Task: estimate the ML-r2SCAN+rVV10 result for a-Hf0.52Si0.48O2 (remark: a learned potential made the glass).
Answer: density 5.77 g/cm³

Q: What does ML-r2SCAN+rVV10 give for amorphous silicon aluminum oxynitride (Al/(Si+Al) = 0.12, N/(N+O) = 0.8) (remark: a learned potential made the glass)?
A: The density is 2.97 g/cm³.

Q: What does ML-r2SCAN+rVV10 give for a-Al0.4Hf0.3Sr0.3O1.5 (remark: a learned potential made the glass)?
A: The density is 5.50 g/cm³.

Q: What does ML-r2SCAN+rVV10 give for amorphous Sb90Ga7Ge3 oxide (remark: a learned potential made the glass)?
A: The density is 5.63 g/cm³.

Q: What does ML-r2SCAN+rVV10 give for a-Si0.56B0.21In0.18Ge0.05O1.81 (remark: a learned potential made the glass)?
A: The density is 3.00 g/cm³.

Task: estimate the ML-r2SCAN+rVV10 result for a-As0.41Sb0.22S0.19Te0.18 (remark: a learned potential made the glass).
Answer: density 4.95 g/cm³

Task: estimate the ML-r2SCAN result for Ta0.46Si0.24Zr0.22Co0.08 amorphous alloy (remark: a learned potential made the glass).
Answer: density 10.95 g/cm³

Task: estimate the ML-r2SCAN+rVV10 result for amorphous Ga42Sn32Hf26 oxide (remark: a learned potential made the glass).
Answer: density 6.90 g/cm³

Task: estimate the ML-r2SCAN result for Ni0.6B0.2Ta0.16Si0.04 amorphous alloy (remark: a learned potential made the glass).
Answer: density 10.42 g/cm³

Task: estimate the ML-r2SCAN result for amorphous Ni62Ir32Fe6 (remark: a learned potential made the glass).
Answer: density 13.73 g/cm³

Q: What does ML-r2SCAN+rVV10 give for amorphous Zn66Ga30Ni4 oxide (remark: a learned potential made the glass)?
A: The density is 5.38 g/cm³.

Task: estimate the ML-r2SCAN result for amorphous Ni53W28B9P10 (remark: a learned potential made the glass).
Answer: density 12.24 g/cm³

Q: What does ML-r2SCAN+rVV10 give for a-Hf0.68Ta0.22Zr0.1O2.11 (remark: a learned potential made the glass)?
A: The density is 8.79 g/cm³.

Task: estimate the ML-r2SCAN+rVV10 result for a-Al0.53Ga0.33Si0.14O1.57 (remark: a learned potential made the glass).
Answer: density 3.70 g/cm³

Q: What does ML-r2SCAN+rVV10 give for amorphous aluminum barium oxynitride (Ba/(Al+Ba) = 0.38, N/(N+O) = 0.06) (remark: a learned potential made the glass)?
A: The density is 4.15 g/cm³.

Task: estimate the ML-r2SCAN result for Ca0.62Zr0.24Zn0.14 amorphous alloy (remark: a learned potential made the glass).
Answer: density 2.64 g/cm³

Task: estimate the ML-r2SCAN+rVV10 result for amorphous Si85W15 oxynitride with 52% N (remark: a learned potential made the glass).
Answer: density 3.80 g/cm³

Task: estimate the ML-r2SCAN+rVV10 result for amorphous Si47Ba42Ti11 oxide (remark: a learned potential made the glass).
Answer: density 4.06 g/cm³

Q: What does ML-r2SCAN+rVV10 give for amorphous Si78La17Ge5 oxide (remark: a learned potential made the glass)?
A: The density is 3.10 g/cm³.

Q: What does ML-r2SCAN+rVV10 give for amorphous zirconium oxynitride (N/(N+O) = 0.81) (remark: a learned potential made the glass)?
A: The density is 5.58 g/cm³.

Q: What does ML-r2SCAN give for Fe0.77B0.12W0.06Zr0.05 amorphous alloy (remark: a learned potential made the glass)?
A: The density is 8.37 g/cm³.

Task: estimate the ML-r2SCAN result for amorphous Zr80B10W10 (remark: a learned potential made the glass).
Answer: density 7.38 g/cm³

Q: What does ML-r2SCAN+rVV10 give for a-ZnInOx (Zn:In = 84:16) (remark: a learned potential made the glass)?
A: The density is 5.82 g/cm³.

Q: What does ML-r2SCAN give for a-Zr0.68N0.32 (remark: a learned potential made the glass)?
A: The density is 6.45 g/cm³.